# A fitted model's guesses for real and hypothetical materials (not calculations)

Within ML-HSE06+SOC, the junction between AlGaSb (Al fraction 0.625) and AlSb on a (001) In₀.₅Al₀.₅Sb substrate (remark: this method failed a lab check) is found to have a band offset CBM(AlSb) − CBM(Al₀.₆₂₅Ga₀.₃₇₅Sb) of 0.11 eV.